Estimated by a model fitted to DFT

Crystal; Functional; Remark; Work of separation [J/m²]
HoTl(110)/Ir(100); ML-predicted r2SCAN+rVV10; -; 4.5
V(110)/Sr₂GeSe₄(100); ML-predicted r2SCAN+rVV10; this method failed a lab check: work of separation; 2.3
Pd₇Se₄(010)/TiW(110) [bcc (110)]; ML-predicted r2SCAN+rVV10; -; 3.9
Ga(010) on LiTaO3(11−20) (lithium niobate structure); ML-predicted r2SCAN+rVV10; this method failed a lab check: a work of adhesion's change between two substrates; 0.9
TiSe(10-10)/Rb₂Se₃(010); ML-predicted r2SCAN+rVV10; this method failed a lab check: work of separation; 0.6
Zr(0001)/Ni₃Se₂(10-11); ML-predicted r2SCAN+rVV10; -; 3.1
Tc(10-11)/Tm(10-11); ML-predicted r2SCAN+rVV10; -; 3.9
AlInAs₂(112) [zincblende (110)]/ScAlN₂(010) [wurtzite (10-10)]; ML-predicted r2SCAN+rVV10; -; 1.6
HfRu(110)/CuBr(110); ML-predicted r2SCAN+rVV10; this method failed a lab check: work of separation; 1.9
TaNi₃(100)/Ni₂B(101); ML-predicted r2SCAN+rVV10; -; 4.5
Pnma TiB(001) on P-6m2 ZrTe(10-10); ML-predicted r2SCAN+rVV10; -; 1.6
HfMo₂(110)/SnSb₂Te₄(0001); ML-predicted r2SCAN+rVV10; this method failed a lab check: work of separation; 2.7
Ta(100)/MoP₂(021); ML-predicted r2SCAN+rVV10; -; 4.2
ThRh₃(111)/Pd₄Se(100); ML-predicted r2SCAN+rVV10; -; 3.7
SrCaGe(100)/Sm₂O₂S(0001); ML-predicted r2SCAN+rVV10; -; 0.7
P-3m1 Ni2In3(0001) on P-3m1 Co2AlSi2(0001); ML-predicted r2SCAN+rVV10; -; 2
Ta₃Al₂C(110)/SrF₂(110); ML-predicted r2SCAN+rVV10; this method failed a lab check: work of separation; 1
Pd(100)/Ta₂B(001); ML-predicted r2SCAN+rVV10; -; 5.5
V₂B₃(010)/Fe₂B(101); ML-predicted r2SCAN+rVV10; -; 4.9
Im-3m Mo(100) on Im-3m W(110); ML-predicted r2SCAN+rVV10; -; 5.7
P6/mmm BaAg5(10-10) on P4/mmm NbRu(101); ML-predicted r2SCAN+rVV10; -; 2.7
Pnna GeAsSe(001) on Fm-3m Ar(100); ML-predicted r2SCAN+rVV10; -; 0.2
Fm-3m HoS(100) on P63/mmc TiSe(10-10); ML-predicted r2SCAN+rVV10; -; 0.8
TaIr₃(100)/TaC(100); ML-predicted r2SCAN+rVV10; -; 3.8